Within ML-r²SCAN, TaCo₄B₂ in #65 is found to have a spin-orbit-corrected cohesive energy E_coh of 5.74 eV/atom.
Tb₂Si₄Ni₂₂Pd₃ in #111 was studied in ML-r²SCAN, where its spin-orbit-corrected cohesive energy E_coh equals 4.86 eV/atom.
As₄ZnIn₃ in #47 was studied in ML-r²SCAN, where its spin-orbit-corrected cohesive energy E_coh equals 2.65 eV/atom.
Within ML-r²SCAN, ZnHf₂Nb in #123 is found to have a spin-orbit-corrected cohesive energy E_coh of 5.05 eV/atom.
Ba₃In₈Mo₃ in #71 was studied in ML-r2SCAN+rVV10, where its spin-orbit-corrected cohesive energy E_coh equals 3.38 eV/atom.
Within ML-r²SCAN, WCr3 in Fm-3m is found to have a spin-orbit-corrected cohesive energy E_coh of 4.38 eV/atom.
Within ML-r²SCAN, AuGa5Zn in Pca21 is found to have a spin-orbit-corrected cohesive energy E_coh of 2.69 eV/atom.
Within ML-r²SCAN, Y₆Rh₂IrPt in #146 is found to have a spin-orbit-corrected cohesive energy E_coh of 5.46 eV/atom.
Ge₃SbMo₂₄As₄ in #111 was studied in ML-r²SCAN, where its spin-orbit-corrected cohesive energy E_coh equals 5.15 eV/atom.
Yb₂Na(BO₃)₂ in #12 was studied in ML-r²SCAN, where its spin-orbit-corrected cohesive energy E_coh equals 6.11 eV/atom.
Within ML-r²SCAN, LiTeSbO6 in P-1 is found to have a spin-orbit-corrected cohesive energy E_coh of 4.01 eV/atom.
YbPtSn₂ in #63 was studied in ML-r²SCAN, where its spin-orbit-corrected cohesive energy E_coh equals 4.14 eV/atom.
Cr₂SiTe₄ in #121 was studied in ML-r2SCAN+rVV10, where its spin-orbit-corrected cohesive energy E_coh equals 3.22 eV/atom.
Within ML-r²SCAN, ZnGa₂Sn in #63 is found to have a spin-orbit-corrected cohesive energy E_coh of 2.37 eV/atom.
Zr2Nb7Pb in P4/mmm was studied in ML-r²SCAN, where its spin-orbit-corrected cohesive energy E_coh equals 5.81 eV/atom.
Hg₃HfTe₂Cl₆ in #14 was studied in ML-r2SCAN+rVV10, where its spin-orbit-corrected cohesive energy E_coh equals 2.95 eV/atom.
Within ML-r²SCAN, Zr5GePb2 in I4/mcm is found to have a spin-orbit-corrected cohesive energy E_coh of 5.01 eV/atom.
Hf₃RhAu₂Al₃ in #189 was studied in ML-r²SCAN, where its spin-orbit-corrected cohesive energy E_coh equals 5.40 eV/atom.
Within ML-r²SCAN, MnTeO₄ in #60 is found to have a spin-orbit-corrected cohesive energy E_coh of 4.19 eV/atom.
Within ML-r2SCAN+rVV10, Na₂Sn₅Hg₅Br₂₂ in #12 is found to have a spin-orbit-corrected cohesive energy E_coh of 2.30 eV/atom.
Na₄La₄SO₃F₈ in #63 was studied in ML-r²SCAN, where its spin-orbit-corrected cohesive energy E_coh equals 5.50 eV/atom.
RhAuGe₂ in #11 was studied in ML-r²SCAN, where its spin-orbit-corrected cohesive energy E_coh equals 4.34 eV/atom.
AgCu₂TeS in #11 was studied in ML-r²SCAN, where its spin-orbit-corrected cohesive energy E_coh equals 3.23 eV/atom.
Zr4TiAgPd2 in Amm2 was studied in ML-r²SCAN, where its spin-orbit-corrected cohesive energy E_coh equals 5.10 eV/atom.
Within ML-r²SCAN, Sr₂GaIn₃O₈ in #160 is found to have a spin-orbit-corrected cohesive energy E_coh of 4.75 eV/atom.
Within ML-r²SCAN, Na2Cd(HF2)F4 in Pnnm is found to have a spin-orbit-corrected cohesive energy E_coh of 3.37 eV/atom.
Within ML-r2SCAN+rVV10, Zn₂GaSb₃ in #9 is found to have a spin-orbit-corrected cohesive energy E_coh of 2.52 eV/atom.
C₁₁H₁₄AuCl₄NOP in #2 was studied in ML-r2SCAN+rVV10, where its spin-orbit-corrected cohesive energy E_coh equals 4.45 eV/atom.
Sr3ZnIrO6 in C2/c was studied in ML-r²SCAN, where its spin-orbit-corrected cohesive energy E_coh equals 5.04 eV/atom.
Ca₂GaSbAs in #11 was studied in ML-r2SCAN+rVV10, where its spin-orbit-corrected cohesive energy E_coh equals 3.57 eV/atom.
Within ML-r²SCAN, NaPd₅Si₂ in #71 is found to have a spin-orbit-corrected cohesive energy E_coh of 4.42 eV/atom.
Within ML-r²SCAN, Mn₂Pt₃S₆ in #166 is found to have a spin-orbit-corrected cohesive energy E_coh of 4.16 eV/atom.